Note: every value here is a machine-learned estimate of the named method's result; none was calculated or measured. Some random noise has been added.

Property: work of separation (relaxed separated slabs minus the joined interface, per unit area, with the impurity on its preferred side); system: Os(0001) deposited over 13.4 atoms of F per square nanometre on HfO2(101) (tetragonal zirconia structure) (remark: not checked against measurements); ML-predicted r2SCAN value: about 1.0 J/m².
Within ML-predicted r2SCAN+rVV10, the film-substrate work of separation (including relaxation, with the impurity remaining on the surface where it is more stable) for La-terminated La2SiO5(010) (X1 oxyorthosilicate structure) coated with TiN(001), with Al impurities at 7.3e14 cm⁻² at the boundary (remark: this method failed a lab check: a work of adhesion's change between two substrates) comes to 1.1 J/m².
If ML-predicted r2SCAN is used for the Pt(111)/SnO2(101) (rutile structure) junction incorporating F at 0.18 monolayer coverage (remark: not checked against measurements), the resulting impurity-modified work of separation is 1.1 J/m².
The ML-predicted r2SCAN+rVV10 value of the relaxed film-substrate work of separation for the Tl(0001)/LiTaO3(10-10) (lithium niobate structure) interface with 1.78 ML of O (remark: this method failed a lab check: a work of adhesion's change between two substrates) is about 0.2 J/m².
Using ML-predicted r2SCAN+rVV10, we find that the work of separation (relaxed, with the impurity staying on whichever surface gives the lower energy) for Au(001) bonded to NaCl(110) (rock salt structure) with O at a coverage of 0.31 ML in between (remark: this method failed a lab check: a work of adhesion's change between two substrates) is 0.49 J/m².
As for the Cu(001)/W5Si3(101) (W5Si3 structure) junction incorporating C at a dose of 1.2e15 cm^-2 (remark: not checked against measurements), the relaxed work of separation (cost per unit area of detaching the film, with the impurity on the more favourable face) with ML-predicted r2SCAN comes out at 1.95 J/m².
In ML-predicted r2SCAN, the work of adhesion (energy per area to part the interface into relaxed surfaces, leaving the impurity where the energy is lower) associated with Pd(111) in contact with BaO-terminated BaSnO3(001) (cubic perovskite structure) across an interface containing 1/2 ML of F (remark: not checked against measurements) is 0.8 J/m².
The table lists the ML-predicted r2SCAN film-substrate work of separation (including relaxation, with the impurity remaining on the surface where it is more stable) for the Ni(111)/Al2O3(11-20) (corundum structure) interface with a sheet density of 9.8e14 C atoms per cm² (remark: not checked against measurements) as 0.2 J/m².
The short answer is that the ML-predicted r2SCAN relaxed separation energy per unit area for an overlayer of Ni(111) on Hf-terminated SrHfO3(010) (orthorhombic perovskite structure) with 11.0 atoms/nm² of Zr at the buried interface (remark: not checked against measurements) is 1.6 J/m².
We report the ML-predicted r2SCAN+rVV10 work of separation for an overlayer of Ta(110) on Ti-terminated Ti5Si3(0001) (Mn5Si3 structure) with an amount of H equivalent to 0.39 ML at the buried interface (remark: this method has passed no lab check, and failed one on pairs that react) as 3.3 J/m².
Evaluating the relaxed adhesion energy (work per area to split the interface, minimized over which surface keeps the impurity) for the NiAl(110)-on-TaN(110) (rock salt structure) interface carrying N impurities at 2.4e14 cm⁻² (remark: this method has passed no lab check, and failed one on pairs that react) with ML-predicted r2SCAN+rVV10 gives 2.88 J/m².
The ML-predicted r2SCAN result for the work of separation of Nb(110) on Ta2C(0001) (anti-CdI2 structure) with 4.2e14 atoms/cm² of F between them (remark: not checked against measurements) is 3.1 J/m².
Question: For an overlayer of Ru(0001) on PdCoO2(01-12) (delafossite structure) with N impurities at 1.0e15 cm⁻² at the buried interface (remark: not checked against measurements), what is the interfacial work of separation in ML-predicted r2SCAN? Answer: about 1.29 J/m².
ML-predicted r2SCAN+rVV10 relaxed work of adhesion for Re(0001) on Mo2N(001) (anti-anatase structure) with B impurities at 5.5e14 cm⁻² where the two meet (remark: this method has passed no lab check, and failed one on pairs that react): about 4.1 J/m².
